Estimates for ideal, clean interfaces

Crystal & Functional & Remark & Interfacial work of separation [J/m²] \\
\hline
cubic MgAu(110)/cubic Laves phase PrPt2(110) & ML-estimated r2SCAN+rVV10 & - & 2.46 \\
orthorhombic calcium metaborate (001)/hexagonal zinc sulfide (10-10) [4H polytype] & ML-estimated r2SCAN+rVV10 & - & 0.41 \\
Ti-ended pentatitanium trisilicide (0001) (Mn5Si3 type) covered by AgMg(110) & ML-estimated r2SCAN+rVV10 & this method has passed no lab check, and failed one on pairs that react & 2.34 \\
orthorhombic platinum monogermanide (001)/orthorhombic Pt2Ge3(100) & ML-estimated r2SCAN+rVV10 & - & 2.63 \\
γ′-Cu3Al(100)/hexagonal titanium(0001) & ML-estimated r2SCAN+rVV10 & - & 3.95 \\
cubic barium magnesium tungstate (100)/cubic carbon(100) & ML-estimated r2SCAN+rVV10 & - & 3.05 \\
titanium dioxide (112) (I4_1/amd)/cubic copper tantalum selenide (100) & ML-estimated r2SCAN+rVV10 & - & 0.4 \\
cubic Sc3InN(111)/hexagonal magnesium diboride (0001) & ML-estimated r2SCAN+rVV10 & - & 5.97 \\
tetragonal iron platinum (101)/cubic ScPt(111) & ML-estimated r2SCAN+rVV10 & - & 3.16 \\
orthorhombic ruthenium diboride (100)/anti-ThCr2Si2-type La2BiO2(103) & ML-estimated r2SCAN+rVV10 & - & 1.66 \\
hexagonal Ti2InN(0001)/hcp lutetium(10-11) & ML-estimated r2SCAN+rVV10 & - & 3.21 \\
Sr-ended strontium zirconate (010) (orthorhombic perovskite type) covered by niobium(110) & ML-estimated r2SCAN+rVV10 & this method failed a lab check: a work of adhesion's change between two substrates & 1.29 \\
palladium monosilicide (011) (MnP type) covered by zirconium(0001) & ML-estimated r2SCAN+rVV10 & this method has passed no lab check, and failed one on pairs that react & 3.76 \\
α-ThSiO4(110)/tetragonal CsAgO(100) & ML-estimated r2SCAN+rVV10 & - & 0.82 \\
C15 LuIr2(100)/cubic rubidium auride oxide (100) & ML-estimated r2SCAN+rVV10 & this method failed a lab check: work of separation & 1.25 \\
hexagonal Ta3AlC2(0001)/cubic niobium-germanium(100) & ML-estimated r2SCAN+rVV10 & - & 4.85 \\
A15 Nb3Au(111)/hexagonal zinc sulfide (0001)A & ML-estimated r2SCAN+rVV10 & this method failed a lab check: work of separation & 2.63 \\
trigonal Rb2PtC2(10-10)/hexagonal lithium peroxide (0001) & ML-estimated r2SCAN+rVV10 & - & 1.15 \\
fcc lead(110)/orthorhombic dicalcium germanide (100) & ML-estimated r2SCAN+rVV10 & this method failed a lab check: work of separation & 1.21 \\
P-3m1 ZrTe2(0001) on Fm-3m Na2Se(111) & ML-estimated r2SCAN+rVV10 & this method failed a lab check: work of separation & 0.26 \\
indium monoselenide (0001) (P6_3/mmc)/cubic K2Pt(111) & ML-estimated r2SCAN+rVV10 & - & 0.3 \\
rhombohedral Pt2Te3(0001)/orthorhombic Ir2Si(001) & ML-estimated r2SCAN+rVV10 & - & 1.42 \\
orthorhombic nickel monosilicide (001)/cubic Mo3Ge(110) & ML-estimated r2SCAN+rVV10 & - & 4.64 \\
I4/mmm Ba2SnO4(001) on C2/c Ba2ZnO3(001) & ML-estimated r2SCAN+rVV10 & - & 0.62 \\
orthorhombic AuSn4(001)/trigonal germanium dioxide (10-10) & ML-estimated r2SCAN+rVV10 & this method failed a lab check: work of separation & 1.72 \\
α-MoB(001)/cubic Nb3Al2C(100) & ML-estimated r2SCAN+rVV10 & - & 4.27 \\
P42/n Zr3Ge(100) on Fm-3m ScAs(100) & ML-estimated r2SCAN+rVV10 & - & 2.18 \\
fcc cobalt(110)/rhombohedral RbHoSe2(10-14) & ML-estimated r2SCAN+rVV10 & this method failed a lab check: work of separation & 1.38 \\
cubic titanium carbide (100)/D0a TaNi3(010) & ML-estimated r2SCAN+rVV10 & - & 4.59 \\
orthorhombic BaB2Se6(001)/tetragonal zinc silicon arsenide (110) & ML-estimated r2SCAN+rVV10 & - & 0.27 \\
C15 ScNi2(100)/ferroelectric orthorhombic hafnium oxide (100) & ML-estimated r2SCAN+rVV10 & this method failed a lab check: work of separation & 2.47 \\
fcc aluminum(111)/C15 LuIr2(111) & ML-estimated r2SCAN+rVV10 & - & 4.14 \\